Rough figures, taken from calculations and perturbed at random

monoclinic HfO2, S_O substitution next to W on the Hf site by approximate HSE06 (remark: some electrons of S_O–W_Hf(-4) may be the host's own; some electrons of W_Hf(-3) may be the host's own; a level of S_O–W_Hf may be missing) => pair binding energy for a Fermi level at the conduction band's bottom 1.25 eV
wurtzite BeO, first-neighbour pair formed by F occupying one O site and F substituting for O by approximate HSE06 => binding energy (positive if they attract) (F_O(-1) + F_O(-1) → F_O–F_O(-2)) 0.61 eV